Ce6Sb3Se2S in C2/m was studied in ML-r²SCAN+rVV10, where its ħω_p equals 1.70 eV.
hexagonal Nb4AlC3 in P6_3/mmc was studied in ML-r²SCAN, where its ħω_p equals 3.16 eV.
orthorhombic SrY4As5 in Immm was studied in ML-r²SCAN+rVV10, where its ħω_p equals 2.63 eV.
Within ML-r²SCAN, Ir4GaSn6 in I-42m is found to have a ħω_p of 3.12 eV.
Within ML-r²SCAN, monoclinic NaWSi2 in P2_1/m is found to have a ħω_p of 3.12 eV.
tetragonal Ti3AgAl4 in P4/mmm was studied in ML-r²SCAN, where its ħω_p equals 3.75 eV.
Within ML-r²SCAN, hexagonal Cr7Ge in P-6m2 is found to have a ħω_p of 2.08 eV.
Within ML-r²SCAN, hexagonal La5Mn3 in P6_3/mcm is found to have a ħω_p of 1.97 eV.